Machine-learning estimates for materials that may not exist (not simulated directly)

compound; space group; system; functional; remark; result
Ni2CoWO6; R3, #146; -; ML-r2SCAN+U shifted to the HSE06 gap; -; real part of the refractive index for E ∥ c at 589 nm 2.40
RhPtCu; P4/nmm, #129; -; ML-DFT-r2SCAN; -; absorptive part of the interband relative permittivity at 2 eV 23.5
Pd2Pt2Ge; Immm; -; ML-DFT-r2SCAN; -; bandwidth of hyperbolic dispersion 0.000 eV
PaPd2Pt2; P6222; neutral Pa vacancy, Pa-rich; ML-DFT-r2SCAN; -; unrelaxed E_form 4.71 eV
La2Al8Zn8Cu; C2/c, #15; -; ML-DFT-r2SCAN; -; absorptive part of the interband relative permittivity at 0.5 eV 114
CsScP2Se2O5; C2; -; ML-DFT-r2SCAN; -; r2SCAN E_g w/o SOC 3.43 eV
Ca3Ni2Ga7; R-3m; -; ML-DFT-r2SCAN; -; plasma frequency along the direction where it is lowest 4.08 eV
NaSbO3; R-3, #148; -; ML-optB86b-vdW; -; magnetic moment per atom 0.000 Bohr magnetons per atom
NbGaGe; Cmcm, #63; -; ML-DFT-r2SCAN; -; 700–1350 nm absorption cross section per volume of a sphere in water in the small-particle limit 3.60 μm²/μm³
Ca2AgNi3As4; P-4m2; -; ML-DFT-r2SCAN; -; α_s (opaque sample) 42.6 %
C14H9YN2O10; P-1, #2; -; ML-r2SCAN+rVV10 shifted to the HSE06 gap; -; threshold energy for direct absorption of 1 per micrometer 3.77 eV
Ca5As4O15; P-3c1, #165; -; ML-r2SCAN shifted to the HSE06 gap; -; absorption coefficient at 589 nm from direct transitions 0.0 per μm
LaInAs2O8; P-62m; Zr on La's site, in the growth that favours it most; ML-r2SCAN with HSE06 band edges; further charges may be stable; formation energy in the -1 charge state with the Fermi level at the valence band maximum 6.75 eV
ScLiZn; Pnma; -; ML-DFT-r2SCAN; -; 11 component of the elastic stiffness tensor in Voigt notation 84 GPa
LaAgSi; Immm, #71; -; ML-DFT-r2SCAN; -; absorptive part of the interband relative permittivity at 1 eV 25.5
Ni16MnGa15Se24S8; P1, #1; -; ML-DFT-r2SCAN; -; absolute spin polarisation at the Fermi level 58.3 %
Ba2Au4SbAs3; P-4m2, #115; -; ML-DFT-r2SCAN; -; plasmonic quality factor −ε_1/ε_2 at 633 nm 0.00
Co(0001)–fluorite-structured ThO2(111) interface; -; -; ML-r2SCAN+rVV10; this method failed a lab check; min(W_sep, 2γ_metal) 1.23 J/m^2
YbClF; P4/nmm, #129; -; ML-DFT-r2SCAN; -; average LO phonon energy 31.3 meV
ordered Cs2S0.8Se0.2; I4/m, #87; -; ML-r2SCAN + SOC; -; α (VB spin splitting) 0.0000 eV Å
MgTi3InSiN7; Cmcm, #63; (130) facet; ML-DFT-r2SCAN; -; offset of occupied surface levels above the VB edge 0.192 eV
CrTiP2O10; P-4m2, #115; -; ML-DFT-HSE06; -; predicted lowest direct bandgap 2.30 eV
V4Ta2Si3C3; C2/c; -; ML-DFT-r2SCAN; -; mean imaginary part of the interband dielectric function from 800 to 2500 nm 38.6
Sc4MgAu5; P4/mmm, #123; -; ML-DFT-r2SCAN; -; electronic density of states at the Fermi level N(E_F) 0.527 per eV per atom
Si2Se3; P-31m, #162; -; ML-r2SCAN+rVV10; -; vibrational free energy F_vib at T = 600 K -137 meV per atom
KDyO2; P21/c; -; ML-DFT-r2SCAN; -; electronic zero-frequency reflectivity R(0) 0.084
Y5TaTe7; R-3m; -; ML-DFT-r2SCAN; -; ρλ product along the best axis 38.0 ×10⁻¹⁶ Ω m²
Pt12Ta3Si; Cm; -; ML-DFT-r2SCAN; -; absorptive part of the interband relative permittivity at 0.5 eV 40.2
K2Mg3Zr6CoBr18; P-1; -; ML-r2SCAN+rVV10; -; vibrational free energy F_vib at T = 100 K 17.7 meV per atom
KNaBTeF10; R-3m, #166; -; ML-DFT-r2SCAN; -; energy of cohesion 4.00 eV atom⁻¹
KAg7Bi7P15Se2S43; P-1; -; ML-r2SCAN+rVV10 and r2SCAN; -; total intensity of the IR-active modes 10163 km/mol
Na6Mg5Si; Cmmm, #65; -; ML-DFT-r2SCAN; -; ε_1 at 633 nm -12.3